Machine-learning estimates, not calculations

At the ML-estimated r2SCAN+rVV10 level, orthorhombic YSi(001) grown on δ-NbN(100) shows a work of separation W$_{sep}$ of 1.6 J m-2.

At the ML-estimated r2SCAN+rVV10 level, P63/mmc Ta4AlC3(0001) on Pm-3m TmIn3(110) shows a work of separation W$_{sep}$ of 3.05 J m-2.

According to ML-estimated r2SCAN+rVV10, hexagonal V$_{2}$AlC(0001) grown on tetragonal MgSiAs$_{2}$(001) (remark: this method failed a lab check: work of separation) has a work of separation W$_{sep}$ of 3.08 J m-2.

According to ML-estimated r2SCAN+rVV10, tetragonal MnPd(001) grown on tetragonal PtS(112) (remark: this method failed a lab check: work of separation) has a work of separation W$_{sep}$ of 2.82 J m-2.

At the ML-estimated r2SCAN+rVV10 level, Fm-3m Pt(110) on Pm-3m VTc(100) shows a work of separation W$_{sep}$ of 5.94 J m-2.

At the ML-estimated r2SCAN+rVV10 level, palmierite-type Ba$_{3}$V$_{2}$O$_{8}$(01$\bar{1}$2) grown on orthorhombic CaH$_{2}$(011) shows a work of separation W$_{sep}$ of 0.92 J m-2.

According to ML-estimated r2SCAN+rVV10, Fm-3m Au(110) on P63/mmc Hf2S(0001) has a work of separation W$_{sep}$ of 4.07 J m-2.

At the ML-estimated r2SCAN+rVV10 level, cubic TbHg(100) grown on rhombohedral Bi$_{4}$Se$_{3}$(0001) shows a work of separation W$_{sep}$ of 3.16 J m-2.

According to ML-estimated r2SCAN+rVV10, Chevrel-phase Mo$_{3}$Te$_{4}$(10$\bar{1}$1) grown on orthorhombic Ba$_{2}$ZnSb$_{2}$(010) (remark: this method failed a lab check: work of separation) has a work of separation W$_{sep}$ of 0.87 J m-2.

According to ML-estimated r2SCAN+rVV10, C15 MgCu$_{2}$(111) grown on tetragonal CoPt(001) has a work of separation W$_{sep}$ of 3.53 J m-2.

According to ML-estimated r2SCAN+rVV10, body-centered tetragonal In(110) grown on cubic TiC(100) has a work of separation W$_{sep}$ of 1.61 J m-2.

According to ML-estimated r2SCAN+rVV10, L12 NbIr$_{3}$(100) grown on cubic HfW$_{2}$(110) has a work of separation W$_{sep}$ of 5.74 J m-2.

According to ML-estimated r2SCAN+rVV10, tetragonal FeNi(101) grown on tetragonal Ba$_{3}$In$_{2}$O$_{6}$(001) (remark: this method failed a lab check: work of separation) has a work of separation W$_{sep}$ of 1.6 J m-2.

At the ML-estimated r2SCAN+rVV10 level, ScNiBi (110)/LaCrO3 (100) shows a work of separation W$_{sep}$ of 1.82 J m-2.

According to ML-estimated r2SCAN+rVV10, a Cr(110)/SrO(110) (rock salt structure) stack (remark: this method failed a lab check: a work of adhesion's change between two substrates) has a work of separation W$_{sep}$ of 1.8 J m-2.

According to ML-estimated r2SCAN+rVV10, a Zn(0001)/LiYF$_{4}$(101) (scheelite structure) stack (remark: this method failed a lab check: a work of adhesion's change between two substrates) has a work of separation W$_{sep}$ of 0.3 J m-2.

According to ML-estimated r2SCAN+rVV10, tetragonal W$_{2}$B(101) grown on tetragonal TiSb$_{2}$(101) has a work of separation W$_{sep}$ of 3.54 J m-2.

According to ML-estimated r2SCAN+rVV10, orthorhombic PtSi(100) grown on orthorhombic ScGe$_{2}$(010) has a work of separation W$_{sep}$ of 2.91 J m-2.

According to ML-estimated r2SCAN+rVV10, cubic YB$_{6}$(110) grown on hexagonal InN(11$\bar{2}$0) (remark: this method failed a lab check: work of separation) has a work of separation W$_{sep}$ of 2.58 J m-2.

According to ML-estimated r2SCAN+rVV10, fcc Al(111) grown on rhombohedral RbTmO$_{2}$(0001) (remark: this method failed a lab check: work of separation) has a work of separation W$_{sep}$ of 0.33 J m-2.

According to ML-estimated r2SCAN+rVV10, α-Ti$_{2}$Se(010) grown on CaFe2O4-type SrY$_{2}$O$_{4}$(100) (remark: this method failed a lab check: work of separation) has a work of separation W$_{sep}$ of 1.67 J m-2.

At the ML-estimated r2SCAN+rVV10 level, fcc Al(111) grown on monoclinic MnPS$_{3}$(001) (remark: this method failed a lab check: work of separation) shows a work of separation W$_{sep}$ of 0.37 J m-2.

According to ML-estimated r2SCAN+rVV10, hexagonal Zn(0001) grown on trigonal AgScSe$_{2}$(10$\bar{1}$2) (remark: this method failed a lab check: work of separation) has a work of separation W$_{sep}$ of 0.71 J m-2.

At the ML-estimated r2SCAN+rVV10 level, tetragonal MoO$_{2}$(101) grown on monoclinic NiPS$_{3}$(001) (remark: this method failed a lab check: work of separation) shows a work of separation W$_{sep}$ of 0.71 J m-2.

According to ML-estimated r2SCAN+rVV10, Ca(001) on YSi(111) (CrB structure) (remark: this method has passed no lab check, and failed one on pairs that react) has a work of separation W$_{sep}$ of 1.28 J m-2.

According to ML-estimated r2SCAN+rVV10, bcc Cr(111) grown on fcc Pt(111) has a work of separation W$_{sep}$ of 5.31 J m-2.

According to ML-estimated r2SCAN+rVV10, hexagonal Zn(0001) grown on tetragonal LaCuOS(001) (remark: this method failed a lab check: work of separation) has a work of separation W$_{sep}$ of 1.43 J m-2.

At the ML-estimated r2SCAN+rVV10 level, a TiAl(101)/CoSi(110) (FeSi structure) stack (remark: this method has passed no lab check, and failed one on pairs that react) shows a work of separation W$_{sep}$ of 3.23 J m-2.

According to ML-estimated r2SCAN+rVV10, rhombohedral PdCoO$_{2}$(0001) grown on cubic CsCl(100) (remark: this method failed a lab check: work of separation) has a work of separation W$_{sep}$ of 0.91 J m-2.

According to ML-estimated r2SCAN+rVV10, Fd-3m LaRh2(110) on P21/c Sr2B2O5(101) (remark: this method failed a lab check: work of separation) has a work of separation W$_{sep}$ of 1.31 J m-2.

At the ML-estimated r2SCAN+rVV10 level, hexagonal NdGa$_{2}$(10$\bar{1}$1) grown on tetragonal TiAl$_{3}$(112) shows a work of separation W$_{sep}$ of 2.31 J m-2.

At the ML-estimated r2SCAN+rVV10 level, bcc Ta(110) grown on orthorhombic Rb$_{2}$S$_{3}$(110) (remark: this method failed a lab check: work of separation) shows a work of separation W$_{sep}$ of 1.65 J m-2.